Surrogate-model predictions for known or invented materials (not first-principles results)

crystal & symmetry & functional & result \\
\hline
La12Ni6Ba & Im-3 & ML-r2SCAN & C12 23 GPa \\
CsV2Cl6 & R-3 & ML-r2SCAN+U+rVV10 & absorptive part of the interband relative permittivity at 5 eV 1.49 \\